Rough figures, taken from calculations and perturbed at random

| Crystal | System | Theory | Remark | Result |
|---|---|---|---|---|
| tetragonal GeO2 | H_i defect adjacent to the O monovacancy | approximate HSE06 | the atom fills the vacancy | +3/+1 transition level relative to the CBM (downward) 2.54 eV |
| monoclinic ZrO2 | Ge_Zr-La_Zr complex | approximate HSE06 | - | distance of the -1/-3 level below the conduction band 0.77 eV |